# ML estimates

ML-r²SCAN run on Nb5VAl6 in #71 finished: optical absorption per unit volume of a small spherical particle in water between 400 and 700 nm = 15 μm²/μm³
ML-r²SCAN run on Mg4NiAgSe2 in #166 finished: optical absorption per unit volume of a small spherical particle in water between 400 and 700 nm = 17 μm²/μm³